Machine-learning estimates, not calculations

Pt (111) in contact with YB6 (111) was studied in ML-estimated r2SCAN+rVV10 (remark: this method has passed no lab check, and failed one on pairs that react), where its separation work equals 3.56 J/m2.
Tl (0001) in contact with W-terminated W2B (001) was studied in ML-estimated r2SCAN+rVV10 (remark: this method has passed no lab check, and failed one on pairs that react), where its separation work equals 2.21 J/m2.
Within ML-estimated r2SCAN+rVV10, Cu (100) [Fm-3m] on Y3TaO7 (110) [C2221] (remark: this method failed a lab check: work of separation) is found to have an ideal work of separation (W_sep) of 1.31 J/m2.
Within ML-estimated r2SCAN+rVV10, TmTl (110) [Pm-3m] on TaRuSb (110) [F-43m] (remark: this method failed a lab check: work of separation) is found to have an ideal work of separation (W_sep) of 2.66 J/m2.
Li2PdO2 (001) [Immm] on Ba2Bi2O5 (10-1) [P21/c] was studied in ML-estimated r2SCAN+rVV10, where its ideal work of separation (W_sep) equals 0.73 J/m2.
Within ML-estimated r2SCAN+rVV10, Pnma Ni2Si(101) on Pnma TlAgTe(001) (remark: this method failed a lab check: work of separation) is found to have an ideal work of separation (W_sep) of 1.72 J/m2.
Cu3Au (100) [Pm-3m] on InP (100) [F-43m] was studied in ML-estimated r2SCAN+rVV10 (remark: this method failed a lab check: work of separation), where its ideal work of separation (W_sep) equals 2.62 J/m2.
Pm-3m PrCd(110) on Fm-3m K2Se(110) was studied in ML-estimated r2SCAN+rVV10 (remark: this method failed a lab check: work of separation), where its ideal work of separation (W_sep) equals 0.79 J/m2.
Within ML-estimated r2SCAN+rVV10, ScGe (111) [Cmcm] on Ho2O2Se (0001) [P-3m1] (remark: this method failed a lab check: work of separation) is found to have an ideal work of separation (W_sep) of 1.25 J/m2.
Within ML-estimated r2SCAN+rVV10, CoSi (100) [P213] on GaS (0001) [P63/mmc] (remark: this method failed a lab check: work of separation) is found to have an ideal work of separation (W_sep) of 0.71 J/m2.
Within ML-estimated r2SCAN+rVV10, PdHg (101) [P4/mmm] on BaCl2 (001) [Pnma] (remark: this method failed a lab check: work of separation) is found to have an ideal work of separation (W_sep) of 0.44 J/m2.
Within ML-estimated r2SCAN+rVV10, Co (100) [Fm-3m] on GeS (100) [Pnma] (remark: this method failed a lab check: work of separation) is found to have an ideal work of separation (W_sep) of 1.91 J/m2.
VIr3 (111) [Pm-3m] on SrTiN2 (001) [P4/nmm] was studied in ML-estimated r2SCAN+rVV10 (remark: this method failed a lab check: work of separation), where its ideal work of separation (W_sep) equals 1.24 J/m2.
V6Si5 (010) [Ibam] on RbF (100) [Fm-3m] was studied in ML-estimated r2SCAN+rVV10 (remark: this method failed a lab check: work of separation), where its ideal work of separation (W_sep) equals 0.73 J/m2.
Within ML-estimated r2SCAN+rVV10, Pd(001) on Si-ended W5Si3(110) (W5Si3 structure) (remark: this method has passed no lab check, and failed one on pairs that react) is found to have a separation work of 4.1 J/m2.
ZrW2 (111) [Fd-3m] on Ti2AlN (0001) [P63/mmc] was studied in ML-estimated r2SCAN+rVV10, where its ideal work of separation (W_sep) equals 5.3 J/m2.